Values estimated by a neural network for possibly hypothetical materials.

SnNiSb4 in P2/m, (110) facet
functional: ML-r2SCAN meta-GGA
γ_surf: 0.43 J m⁻²

K2Fe2O(BO3)2 in P321, (30-32) facet
functional: ML-r2SCAN+U
γ_surf: 0.62 J m⁻²